Estimates for ideal, clean interfaces

We ran ML-predicted r2SCAN+rVV10 on P6/mmm LaZn5(0001) on P-6m2 MoC(10-10) and found that its work of separation W_sep is 3.3 J/m².

We ran ML-predicted r2SCAN+rVV10 on the NiAl(110)/La2SiO5(−101) (X1 oxyorthosilicate type) interface (remark: this method failed a lab check: a work of adhesion's change between two substrates) and found that its work of separation W_sep is 1.3 J/m².

We ran ML-predicted r2SCAN+rVV10 on Cmcm YSi(010) on Fd-3m Ca2Ta2O7(100) (remark: this method failed a lab check: work of separation) and found that its work of separation W_sep is 1.1 J/m².

We ran ML-predicted r2SCAN+rVV10 on PtSn2(110)/Ti3O(10-10) and found that its work of separation W_sep is 2.7 J/m².

When ZnO(10-10)/Cs2GeF6(111) is calculated with ML-predicted r2SCAN+rVV10, the work of separation W_sep is 0.5 J/m².

We ran ML-predicted r2SCAN+rVV10 on Fe3C(010)/PtSi(101) and found that its work of separation W_sep is 4 J/m².

When MgGeN2(100)/Ca2GeO4(100) is calculated with ML-predicted r2SCAN+rVV10, the work of separation W_sep is 1.9 J/m².

We ran ML-predicted r2SCAN+rVV10 on NbSe2(0001)/CoGa(111) and found that its work of separation W_sep is 1.8 J/m².

When ErSb(100)/GaO2H(100) is calculated with ML-predicted r2SCAN+rVV10 (remark: this method failed a lab check: work of separation), the work of separation W_sep is 0.8 J/m².

When P4/mmm TiAlN2(110) [rock salt (100)] on P-6m2 MoC(11-20) is calculated with ML-predicted r2SCAN+rVV10, the work of separation W_sep is 2.3 J/m².

We ran ML-predicted r2SCAN+rVV10 on CoPt(101)/Ta2N(11-2-1) and found that its work of separation W_sep is 4.2 J/m².

We ran ML-predicted r2SCAN+rVV10 on Ir2Si(001)/HfMo2(100) and found that its work of separation W_sep is 5.5 J/m².

We ran ML-predicted r2SCAN+rVV10 on TaN(10-10) [P-6m2]/BaZnO2(01-12) (remark: this method failed a lab check: work of separation) and found that its work of separation W_sep is 1.4 J/m².

When Fd-3m ZrMo2(111) on Fm-3m K2Se(111) is calculated with ML-predicted r2SCAN+rVV10 (remark: this method failed a lab check: work of separation), the work of separation W_sep is 1.3 J/m².

When I41md NbAs(001) on R-3c Fe2O3(10-11) is calculated with ML-predicted r2SCAN+rVV10 (remark: this method failed a lab check: work of separation), the work of separation W_sep is 3.6 J/m².

We ran ML-predicted r2SCAN+rVV10 on Fm-3m NdSb(100) on Cmc21 Mg2PN3(100) (remark: this method failed a lab check: work of separation) and found that its work of separation W_sep is 0.7 J/m².

We ran ML-predicted r2SCAN+rVV10 on VIr3(110)/Sb2S3(100) (remark: this method failed a lab check: work of separation) and found that its work of separation W_sep is 2.6 J/m².

When CoSi2(111)/TiSe2(0001) is calculated with ML-predicted r2SCAN+rVV10, the work of separation W_sep is 0.5 J/m².

We ran ML-predicted r2SCAN+rVV10 on LaOCl(001)/ZrCl2(0001) and found that its work of separation W_sep is 0.2 J/m².

We ran ML-predicted r2SCAN+rVV10 on InP(110)/SrSnO3(001) and found that its work of separation W_sep is 1.4 J/m².

When SrMg(100)/SrSnO3(010) is calculated with ML-predicted r2SCAN+rVV10 (remark: this method failed a lab check: work of separation), the work of separation W_sep is 3.2 J/m².

When TiRu(100)/NaMgF3(001) is calculated with ML-predicted r2SCAN+rVV10 (remark: this method failed a lab check: work of separation), the work of separation W_sep is 1.2 J/m².

When YAlO3(001)/Ca2GeO4(010) is calculated with ML-predicted r2SCAN+rVV10, the work of separation W_sep is 1.8 J/m².

We ran ML-predicted r2SCAN+rVV10 on Co2Si(001)/MgCl2(0001) (remark: this method failed a lab check: work of separation) and found that its work of separation W_sep is 0.3 J/m².